A fitted model's guesses for real and hypothetical materials (not first-principles results):

Crystal	Space group	Case	Theory	Remark	Result
CdBe$_{2}$Se$_{3}$	Fdd2	H$_{i}$	an ML model of the study of a defect (r²SCAN, against HSE06's band edges, with one trapped carrier's self-interaction removed)	further charges may be stable	mid-gap defect formation energy in the most favourable chemical-potential limit 2.02 eV
Ti	P63/mmc	dilute O solute	ML-DFT (r2SCAN)	-	ΔH$_{sol}$ (elemental solute reference) -3.88 eV
NbMn$_{4}$Ni$_{15}$	P4/mmm	-	ML-DFT (r2SCAN)	-	estimated VBM–CBM gap 0.00 eV
Ca$_{3}$Ce$_{2}$HfP$_{6}$	C2/m	Vac$_{Ce}$, in the growth that favours it most	ML-r²SCAN with HSE06 band edges	further charges may be stable	formation energy for E$_{F}$ in the middle of the band gap 3.32 eV
SnC	P$\bar{3}$m1	-	ML-r²SCAN, quasi-harmonic to first order	-	mean linear thermal expansion coefficient at 300 K from r2SCAN 6.6 ppm/K
Y$_{4}$PtCd	F$\bar{4}$3m	-	ML-DFT (r2SCAN)	-	electron-phonon resistivity at 300 K 199 μΩ cm
junction between SrHf$_{0.75}$Zr$_{0.25}$O$_{3}$ and lead metastannate grown on SrTiO$_{3}$(001)	-	-	an ML model of a dielectric-dependent hybrid+SOC	this method failed a lab check	CBO (PbSnO$_{3}$ relative to SrZr$_{0.25}$Hf$_{0.75}$O$_{3}$) -2.11 eV
Fe$_{2}$CoNi	P2/m	neutral Vac$_{Co}$, Co-rich	ML-DFT (r2SCAN)	-	ΔE$_{f}$ 1.82 eV
melt-quenched amorphous Si-Al-O-N (cation ratio Si:Al = 64:36, N/(N+O) = 0.4)	-	-	ML-DFT (r2SCAN)	a learned potential made the glass	estimated band gap including tail states 3.56 eV
Yb2O2(CN2)	P-3m1	(0001) surface, from the bulk band edges	ML-hybrid DFT (HSE06)	-	IP 7.24 eV
V$_{3}$CoRh$_{2}$	Cmmm	-	ML-DFT (r2SCAN)	-	bulk modulus 216 GPa
Ru3Al2Si	Cmmm	(130) surface	ML-DFT (PBEsol)	-	E$_{surf}$ 2.66 J/m²
amorphous Ta51Mo49 oxide	-	-	ML-r²SCAN+rVV10	a learned potential made the glass	density 5.96 g cm⁻³
ZrPtS$_{4}$ homobilayer	-	-	ML-r²SCAN+rVV10	this method failed a lab check	separation energy per unit area 0.305 J/m²
molybdenum monoboride–gallium nitride (0001) interface	-	-	ML-r²SCAN with HSE06 band edges	this method failed a lab check	Schottky barrier Φ$_{n}$ 1.32 eV
junction between germanium and Mg$_{0.3125}$Zn$_{0.6875}$Se grown on In$_{0.375}$Al$_{0.625}$As(001)	-	-	ML-HSE06+SOC	this method failed a lab check	CBO (Zn$_{0.6875}$Mg$_{0.3125}$Se relative to Ge) 0.38 eV